Estimates from a network trained on simulations:

We ran ML-PBEsol on Hf3Al3AgPd (space group #115) and found that its resistivity ρ at 300 K is 43.5 micro-ohm cm.

When HfCrP (space group P-62m) is calculated with ML-r2SCAN, the resistivity ρ at 300 K is 76 micro-ohm cm.

When germanium(II) sulfide (space group #194) is calculated with ML-r2SCAN, the resistivity ρ at 300 K is 54 micro-ohm cm.

We ran ML-r2SCAN on Ca3Nb3Ge7Ir6Rh2 (space group Cmmm) and found that its resistivity ρ at 300 K is 70 micro-ohm cm.